- Ba₁₆Ga₈O₂₀SeTe₇ (space group R3m): ML-r2SCAN+rVV10 elastic constant (C13) 33 GPa